Compound & Symmetry & Case & Functional & Remark & Result \\
\hline
Fm-3m Cu(100) on Pnma GaO2H(100) & - & - & ML-r2SCAN+rVV10 with HSE06 band edges & this method failed a lab check & electron barrier 0.81 eV \\
Cmcm MgTi2O5(001) on P63/mmc LiO(0001) & - & - & ML-r2SCAN+rVV10 & this method failed a lab check & work of separation 1.20 J/m² \\
melt-quenched amorphous Se$_{39}$S$_{35}$Hf$_{19}$In$_7$ & - & - & ML-r2SCAN+rVV10 & a learned potential made the glass & formation energy -0.98 eV/atom \\
AlAs$_{1-x}$P$_x$ (x = 0.0625)/In$_{0.6875}$Al$_{0.25}$Ga$_{0.0625}$As$_{0.9375}$P$_{0.0625}$ heterostructure on a (001) InP substrate & - & - & ML-HSE06 with spin–orbit coupling & this method failed a lab check & electron barrier from the first layer into the second -0.39 eV \\
P6/mmm NbB2(10-11) on P63/mmc MoTe2(0001) & - & - & ML-r2SCAN+rVV10 & this method failed a lab check & work of separation 0.69 J/m² \\
HgCdS$_2$ & No. 31 & sulfur self-interstitial ($\mathrm{S_{i}}$), in the growth that favours it most & ML-r2SCAN+rVV10 with HSE06 band edges & further charges may be stable & formation energy with Fermi level in mid gap 1.17 eV \\
Ba(110) on W2C(101) (ζ-Fe2N structure) & - & - & ML-r2SCAN+rVV10 & this method failed a lab check & work of separation 2.22 J/m² \\
Rh(111) on top of SnO$_2$(100) & - & - & ML-r2SCAN+rVV10 with HSE06 band edges & - & electron barrier 0.20 eV \\
melt-quenched amorphous SiO$_2$-SnO$_2$-ZnO (molar ratio 56:38:6) & - & - & ML-r2SCAN with HSE06's shift & a learned potential made the glass; this method failed a lab check & predicted Tauc gap 3.79 eV \\
ErAs/β-Ga$_2$O$_3$(100) stack & - & - & ML-r2SCAN with HSE06 band edges & this method failed a lab check; 4f levels left out & electron barrier 0.30 eV \\
ScZrZn$_6$ & No. 187 & - & ML-DFT (r2SCAN) & - & plasma frequency 4.15 eV \\
RaScIO$_6$ & No. 149 & - & ML-DFT (r2SCAN) & - & mean electron effective mass 0.69 electron masses \\